crystal & symmetry & case & functional & remark & (0/+) defect level above the top of the valence band [eV] \\
\hline
barium zinc niobate & P$\bar{3}$m1, #164 & Co atom occupying a Zn lattice site & ML-r2SCAN with HSE06 band edges & further charges may be stable & 1.87 \\